MgAlPb [#186]; ML-DFT-r2SCAN; interband part of Im ε(ω) at a photon energy of 1.5 eV: 42.1
Y2MgGe2 [C2/m]; ML-DFT-r2SCAN; ρ_0λ along the best axis: 33.5 ×10⁻¹⁶ Ω m²
Hf₃SbH₈C₉N₃ [#2], T = 300 K; ML-DFT-r2SCAN; wave-like tunneling share of κ_L in percent: 12.0
SrPdGa3 [I4mm]; ML-DFT-r2SCAN; minimum principal-axis bare plasma energy ħω_p,min: 5.23 eV
KNaCdO₂ [#15]; ML-DFT-r2SCAN; frequency of the highest polar LO mode: 523 cm⁻¹
Sr₃Ag₈Al₃ [#71]; ML-DFT-r2SCAN; bare Drude plasma energy: 4.23 eV
Ga₅Sb₃S₃ [#25]; ML-r²SCAN+rVV10; slope of E_g versus pressure: 12 meV/GPa
P6₃mc ZnO (101̄0) grown on F4̄3m GaAs (110); ML-r²SCAN+rVV10 with HSE06 band edges; conduction-band edge of the film above that of the substrate: -0.83 eV